Surrogate-model predictions

ML-estimated HSE06 run on o-HfO2 [Pca21], substitutional Te on the O site directly beside P occupying one Hf site finished: binding energy (positive if they attract) (P_Hf(+1) + Te_O(+4) → P_Hf–Te_O(+5)) = 1.52 eV
ML-predicted HSE06 run on bixbyite Sc2O3, K_Sc-Se_O pair finished: binding energy (positive if they attract) (K_Sc(-2) + Se_O(+2) → K_Sc–Se_O(0)) = 2.06 eV
estimated HSE06 run on bulk 2H-MoS2, complex of S at an interstitial site and a single Al atom replacing Mo at nearest-neighbour separation finished: energy gain upon Al_Mo(-1) + S_i(+2) → Al_Mo–S_i(+1) = 2.08 eV
surrogate HSE06 run on monoclinic ZrO2 [P21/c], Ba_Zr-Sn_Zr pair finished: binding energy of the neutral pair = 0.69 eV
ML-estimated HSE06 run on diamond cubic Si [Fd-3m], Mn at an interstitial site adjacent to P on the Si sublattice finished: energy gain upon P_Si(+1) + Mn_i(+1) → P_Si–Mn_i(+2) = -0.32 eV
surrogate HSE06 run on wurtzite AlN, Y on Al's site next to interstitial Li finished: neutral complex dissociation energy = 0.43 eV
ML-predicted HSE06 run on α-quartz SiO2, Y_Si-V_Si complex finished: binding energy of the -3 complex = 0.98 eV
ML-estimated HSE06 run on crystalline InGaZnO4, with Ga and Zn ordered in rows, Si replacing an In atom next to interstitial Co finished: binding energy (attraction positive) for Si_In(+1) + Co_i(+2) → Si_In–Co_i(+3) = -0.26 eV
surrogate HSE06 run on beta-Ga2O3, Na atom at an interstitial site beside a Sn_Ga substitution finished: charge-neutral pair binding energy = -0.27 eV
estimated HSE06 run on alpha-Al2O3, V_Al defect as a nearest neighbour of the Al vacancy finished: binding energy (positive if they attract) (v_Al(-2) + v_Al(-2) → v_Al–v_Al(-4)) = -0.17 eV
ML-predicted HSE06 run on zinc-blende GaSb [F-43m], Cl on Sb's site next to interstitial F finished: neutral binding energy = 1.19 eV
estimated HSE06 run on β-Si3N4, Zn occupying one Si site with the Li-on-Si substitution as its nearest neighbour finished: binding energy for E_F pinned at the valence band's top = 1.35 eV
surrogate HSE06 run on 3C-SiC, 1NN complex of an interstitial O atom with one Be atom in place of a host Si atom finished: complex binding energy with E_F at the valence band's top = 1.99 eV
ML-estimated HSE06 run on germanium, As on Ge's site next to interstitial Fe finished: binding energy (positive if they attract) (between neutral defects) = 0.04 eV
ML-predicted HSE06 run on wurtzite GaN, B on Ga's site next to interstitial Cl finished: energy lowering upon pairing, B_Ga(0) + Cl_i(-1) → B_Ga–Cl_i(-1) = 1.03 eV
ML-estimated HSE06 run on cubic InP [F-43m], complex of the Cu_In substitutional defect and the V_P defect at nearest-neighbour separation finished: binding energy of the -1 complex = 1.31 eV
ML-HSE06 run on h-BN [P63/mmc], Zn in place of one B atom paired with a Ni interstitial finished: complex binding energy, Zn_B(-1) + Ni_i(+1) → Zn_B–Ni_i(0) = 1.96 eV
ML-HSE06 run on zinc-blende AlAs [F-43m], complex of an extra Ni atom between lattice sites and Se occupying one As site at nearest-neighbour separation finished: association energy for Se_As(+1) + Ni_i(0) + 2 e⁻ → Se_As–Ni_i(-1) = 0.08 eV
estimated HSE06 run on tetragonal GeO2, complex of In on the Ge site and interstitial H finished: binding energy of the +1 complex = 0.29 eV
ML-HSE06 run on sinoite (Si2N2O), substitutional lutetium on the silicon sublattice beside boron in place of one silicon atom finished: complex binding energy for total charge -1 = 0.96 eV
ML-estimated HSE06 run on zinc-blende ZnSe [F-43m], one C atom in place of a host Se atom as a nearest neighbour of substitutional Ni on the Zn site finished: binding energy in the neutral charge state = 0.59 eV
estimated HSE06 run on 2H-WSe2, F in place of one Se atom next to O replacing a Se atom finished: binding energy of the complex formed via F_Se(0) + O_Se(0) → F_Se–O_Se(0) = 0.37 eV
ML-estimated HSE run on cubic BAs [F-43m], Mg on B's site next to interstitial vanadium (V, which isn't a vacancy) finished: binding energy (positive if they attract) (Fermi level at the conduction band's bottom) = 0.43 eV
estimated HSE06 run on antiferrodistortive SrTiO3, Lu on Sr's site next to N on O's site finished: binding energy of the +5 complex = 0.05 eV
ML-predicted HSE06 run on HfZrO4 [Pc], Si-on-Hf substitution directly beside the F_O substitutional defect, an ordered alloy finished: binding energy, neutral complex from neutral partners = 0.8 eV
estimated HSE06 run on zinc-blende ZnS, Ge on the Zn site paired with a Mn interstitial finished: binding energy (positive if they attract) (Fermi level at mid-gap) = 0.62 eV
ML-predicted HSE06 run on sphalerite-type CdTe, Cu_Cd substitution paired with a Ga atom occupying a Cd site finished: neutral-state association energy = 1.58 eV
ML-estimated HSE06 run on cubic diamond (C), oxygen atom occupying a carbon site next to a fluorine interstitial finished: complex binding energy, O_C(-1) + F_i(-1) → O_C–F_i(-2) = 1.05 eV
ML-estimated HSE06 run on rhombohedral LaAlO3 [R-3c], Mn occupying one La site next to substitutional C on the O site finished: binding energy evaluated at the valence band's top = -0.1 eV
ML-estimated HSE06 run on rutile SnO2, substitutional niobium on the tin sublattice next to a Li_i interstitial finished: complex binding energy with E_F at mid-gap = -0.27 eV
ML-estimated HSE06 run on zinc-blende SiGe, In_Ge-Sc_Ge complex, an ordered alloy finished: energy lowering upon pairing, In_Ge(-1) + Sc_Ge(-1) + h⁺ → In_Ge–Sc_Ge(-1) = -0.03 eV
ML-estimated HSE06 run on bixbyite In2O3, 1NN complex of the Zn_In substitutional defect with a single C atom replacing In finished: energy gain upon C_In(+1) + Zn_In(0) → C_In–Zn_In(+1) = 1.03 eV